Surrogate-model predictions

| Crystal | Symmetry | System | Functional | Remark | Result |
|---|---|---|---|---|---|
| Si | - | Cl in an interstitial position complexed with Li in an interstitial position | ML-estimated HSE06 | - | binding energy (positive if they attract) (Cl_i(+1) + Li_i(+1) → Cl_i–Li_i(+2)) -0.04 eV |
| beta-Ga₂O₃ | C2/m, monoclinic | As replacing O complexed with Cl replacing O | surrogate HSE06 | shallow levels aren't counted | transition level above valence band (+2/+1) 2.14 eV |
| MgO | - | Al replacing Mg complexed with F in an interstitial position | ML-estimated HSE06 | - | binding energy (positive if they attract) (Al_Mg(+1) + F_i(-1) → Al_Mg–F_i(0)) 0.61 eV |
| AlN | - | Ca replacing Al complexed with interstitial N | surrogate HSE06 | shallow levels aren't counted | transition level above valence band (+1/0) 1.22 eV |
| monoclinic HfO₂ | P2₁/c, monoclinic | diffusion of the Cd_Hf-V_Hf complex, charge state -6 | surrogate HSE06 | - | migration barrier 2.38 eV |
| 4H-CSi | P6₃mc, hexagonal | B replacing Si complexed with Mg replacing Si | ML-predicted HSE06 | - | binding energy (positive if they attract) (B_Si(0) + Mg_Si(+1) → B_Si–Mg_Si(+1)) 0.71 eV |